LaSnCl bilayer
functional: ML-r2SCAN+rVV10
remark: this method failed a lab check
separation work: 0.311 J/m²